A fitted model's guesses for real and hypothetical materials (not simulated directly):

Compound & Theory & VBO (SrGeO3 relative to Ca4P2O) [eV] \\
\hline
monoclinic SrGeO3(10-1)/anti-K2NiF4-type Ca4P2O(001) interface & ML-r2SCAN+rVV10 with HSE06 band edges & -4.1 \\